Estimated by a model fitted to DFT

We ran estimated r²SCAN+rVV10 on MoSi2 (101) covered by Os (0001) (remark: this method has passed no lab check, and failed one on pairs that react) and found that its work of separation is 4.8 J m⁻². We ran estimated r²SCAN+rVV10 on WC-type ZrTe (10-10) on a bcc Li (100) substrate and found that its work of separation is 1.1 J m⁻². When rhombohedral LaCuO3 (11-20) on an orthorhombic BaPd (010) substrate is calculated with estimated r²SCAN+rVV10, the work of separation is 2.1 J m⁻². We ran estimated r²SCAN+rVV10 on I4/mcm Ta2Ni(110) on Pm-3m LiTl(110) and found that its work of separation is 2.5 J m⁻². When orthorhombic Pb2OClF (010) on an orthorhombic KNbO3 (100) substrate is calculated with estimated r²SCAN+rVV10, the work of separation is 0.4 J m⁻². When V2C (110) covered by Zr (0001) is calculated with estimated r²SCAN+rVV10 (remark: this method has passed no lab check, and failed one on pairs that react), the work of separation is 4.3 J m⁻². When cubic ScAl3 (111) on a hexagonal BaAgSb (0001) substrate is calculated with estimated r²SCAN+rVV10 (remark: this method failed a lab check: work of separation), the work of separation is 0.6 J m⁻². When hexagonal Ho (0001) on a hexagonal Pd2Si (0001) substrate is calculated with estimated r²SCAN+rVV10, the work of separation is 3.8 J m⁻². When hexagonal Sm (0001) on a B2 TiRe (100) substrate is calculated with estimated r²SCAN+rVV10, the work of separation is 4.1 J m⁻². When orthorhombic InGaN2 (010) [wurtzite (10-10)] on a rock-salt KI (100) substrate is calculated with estimated r²SCAN+rVV10, the work of separation is 0.4 J m⁻². We ran estimated r²SCAN+rVV10 on tetragonal CoPt (101) on a fcc Ag (111) substrate and found that its work of separation is 2.7 J m⁻². We ran estimated r²SCAN+rVV10 on PbFCl-type BaHCl (001) on a hexagonal CdS (11-20) substrate and found that its work of separation is 0.3 J m⁻². When F-43m InP(110) on P-43m Cu3TaTe4(110) is calculated with estimated r²SCAN+rVV10, the work of separation is 0.7 J m⁻². We ran estimated r²SCAN+rVV10 on P63/mmc SrIn2P2(0001) on R3m InSe(0001) and found that its work of separation is 0.7 J m⁻². When P4/mmm CoPt(001) on P63/mmc Re(10-10) is calculated with estimated r²SCAN+rVV10, the work of separation is 5.1 J m⁻². We ran estimated r²SCAN+rVV10 on bcc Mo (111) on an orthorhombic AgCuS (001) substrate (remark: this method failed a lab check: work of separation) and found that its work of separation is 3.2 J m⁻². We ran estimated r²SCAN+rVV10 on 1T'-MoTe2 (001) on a tetragonal Mo3B2 (100) substrate and found that its work of separation is 1.9 J m⁻². When TiAl-terminated Ti3AlN (111) covered by Ca (111) is calculated with estimated r²SCAN+rVV10 (remark: this method has passed no lab check, and failed one on pairs that react), the work of separation is 2.1 J m⁻². When Pm-3m TmAu(110) on R-3m SrSn2As2(0001) is calculated with estimated r²SCAN+rVV10, the work of separation is 1.3 J m⁻². When N-terminated Ta2N (0001) covered by Rh (001) is calculated with estimated r²SCAN+rVV10 (remark: this method has passed no lab check, and failed one on pairs that react), the work of separation is 3.4 J m⁻². We ran estimated r²SCAN+rVV10 on hexagonal SrAg5 (0001) on a fluorite CaF2 (110) substrate (remark: this method failed a lab check: work of separation) and found that its work of separation is 0.7 J m⁻². We ran estimated r²SCAN+rVV10 on I4/m Ta4N5(100) on Cmcm SnSe(010) (remark: this method failed a lab check: work of separation) and found that its work of separation is 1.2 J m⁻². When tetragonal Y2BiO2 (103) on a hexagonal Ni3N (10-11) substrate is calculated with estimated r²SCAN+rVV10, the work of separation is 2.3 J m⁻². We ran estimated r²SCAN+rVV10 on Fm-3m Pb(100) on P-3m1 Li2CeP2(0001) (remark: this method failed a lab check: work of separation) and found that its work of separation is 0.6 J m⁻². We ran estimated r²SCAN+rVV10 on rhombohedral Ti8C5 (0001) on an orthorhombic ZnGeN2 (100) substrate (remark: this method failed a lab check: work of separation) and found that its work of separation is 4.3 J m⁻². When hexagonal Ti5Si3 (10-10) on an orthorhombic BaTiO3 (100) substrate is calculated with estimated r²SCAN+rVV10 (remark: this method failed a lab check: work of separation), the work of separation is 3.4 J m⁻². We ran estimated r²SCAN+rVV10 on I-42m Cu2HgSiTe4(001) on Pm-3m CsPbBr3(100) and found that its work of separation is 0.4 J m⁻². We ran estimated r²SCAN+rVV10 on BaO (110) covered by Mo (110) (remark: this method failed a lab check: a work of adhesion's change between two substrates) and found that its work of separation is 1.5 J m⁻². We ran estimated r²SCAN+rVV10 on corundum-structured Al2O3 (01−12) covered by Ca (111) (remark: this method failed a lab check: a work of adhesion's change between two substrates) and found that its work of separation is 1.3 J m⁻². When tetragonal Mo5Ge3 (110) on a cubic CuI (110) substrate is calculated with estimated r²SCAN+rVV10 (remark: this method failed a lab check: work of separation), the work of separation is 1.4 J m⁻². We ran estimated r²SCAN+rVV10 on hexagonal WB2 (0001) on a trigonal BeF2 (10-10) substrate (remark: this method failed a lab check: work of separation) and found that its work of separation is 1.1 J m⁻². We ran estimated r²SCAN+rVV10 on cubic ScAl3 (110) on an orthorhombic SiSe2 (110) substrate (remark: this method failed a lab check: work of separation) and found that its work of separation is 0.7 J m⁻².